{"compound": "(111)-oriented Fe2Tm3Ge3 surface", "space_group": "#63", "method": "ML-r²SCAN", "γ_surf [J m⁻²]": 1.39}
{"compound": "zirconium(I) fluoride", "space_group": "#131", "method": "ML-r²SCAN", "plasma frequency [eV]": 2.41}
{"compound": "Pt6ZrSm", "space_group": "#225", "method": "ML-r²SCAN", "plasma frequency [eV]": 4.26}
{"compound": "(001)-oriented Pt2Mo2Ta3 surface", "space_group": "#139", "method": "an ML model of the study of adsorption in HSE06 (starting from r2SCAN's structures)", "adsorption energy E_ads of CO calculated with the HSE06 hybrid functional [eV]": -1.38}
{"compound": "AlGaAs2(001) with an YNi3 overlayer", "method": "ML-r²SCAN", "specific interfacial energy [J m⁻²]": -0.23}
{"compound": "ZnO(0001) with a NbCo2 overlayer", "method": "ML-r²SCAN", "specific interfacial energy [J m⁻²]": -0.16}
{"compound": "monolayer PdSe2 on TaC(100)", "method": "ML-r2SCAN+rVV10", "unrelaxed W_sep [J m⁻²]": 1.49}
{"compound": "Pb(111)/InTaO4(010) (wolframite type)", "method": "ML-r2SCAN+rVV10", "remark": "this method failed a lab check", "work of interfacial separation per unit area [J m⁻²]": 0.68}
{"compound": "amorphous Ni57Ti21P22", "method": "ML-r²SCAN", "remark": "a learned potential made the glass; the modulus is about 15% above a fully relaxed glass's", "E [GPa]": 142}
{"compound": "amorphous Si65Y35 oxynitride with 35% N", "method": "ML-r²SCAN", "remark": "a learned potential made the glass", "formation energy [eV/atom]": -2.52}
{"compound": "Zr8TaVTe8", "space_group": "Pmmm", "method": "ML-r2SCAN+rVV10", "predicted VBM–CBM gap [eV]": 0.00}
{"compound": "junction between BiGaO3 and KTaO3, coherently strained to (001)-oriented Ba0.5Sr0.5TiO3", "method": "an ML model of a dielectric-dependent hybrid + SOC", "remark": "this method failed a lab check", "valence band offset of BiGaO3 with respect to KTaO3 [eV]": 0.94}